monoclinic Sr2TiO4 (P2_1/c, no. 14) by ML-r2SCAN -> average linear thermal expansion coefficient at 300 K 10.8 ppm/°C
melt-quenched amorphous TaHfZrOx (Ta:Hf:Zr = 68:17:15) by ML-r²SCAN+rVV10 (remark: a learned potential made the glass) -> elastic modulus 105 GPa
tetragonal MgNi5Sb (P4/mmm, no. 123) by ML-r2SCAN -> estimated bandgap energy 0.00 eV
triclinic K2Sr2EuTlVO9 (P-1, no. 2) by ML-r2SCAN -> me* 13.0 mₑ
monoclinic NaLiInBrCl2 (P2_1/m, no. 11) by ML-r²SCAN+rVV10 -> estimated bandgap energy 3.26 eV
melt-quenched amorphous ZrTaAlOx (Zr:Ta:Al = 45:44:11) by ML-r²SCAN with HSE06's shift (remark: a learned potential made the glass; this method failed a lab check) -> estimated optical gap E_opt from Tauc extrapolation 4.85 eV
Zn(0001)/single-layer Bi2Te3 by ML-r²SCAN+rVV10 with HSE06 band edges (remark: this method failed a lab check) -> Ec − EF at the interface -0.67 eV
CaSc3Ni (Cmmm) by ML-r2SCAN -> plasma energy ħω_p 2.02 eV
InGaP (43.75% In)–GaAsP (43.75% P) heterointerface grown on GaAs(110) by ML-HSE06 + spin-orbit coupling (remark: this method failed a lab check) -> hole barrier from In0.4375Ga0.5625P into GaAs0.5625P0.4375 -0.32 eV
orthorhombic LaBiGeO5 (Pbca, no. 61), temperature: 300 by ML-r2SCAN -> Tr(κL)/3 of the isotopically pure material at 300 K (BTE, r2SCAN functional) 1.75 W/(m·K)
Pt(111)/single-layer BiOBr by ML-r²SCAN+rVV10 -> unrelaxed separation energy per unit area 0.48 J/m2
rhombohedral Cs4CdZn3F12 (R-3m, no. 166) by ML-r²SCAN+U and HSE06 -> ε(0) 8.0
Ni2C (Pnnm), (120) surface by ML-r2SCAN -> surface energy γ 1.90 J/m2
double perovskite Cs2LiLuCl6 by ML-r2SCAN -> high-frequency dielectric constant ε∞ (r2SCAN) 2.86
melt-quenched amorphous Al–In–Te (40 at.% Al, 17 at.% In and 43 at.% Te) by ML-r²SCAN+rVV10 (remark: a learned potential made the glass) -> density 4.79 g/cm3
InGaAs (81.25% In)–InAsP (50% P) heterointerface grown on In0.625Al0.375As(001) by ML-HSE06 + spin-orbit coupling (remark: this method failed a lab check) -> hole barrier from In0.8125Ga0.1875As into InAs0.5P0.5 0.21 eV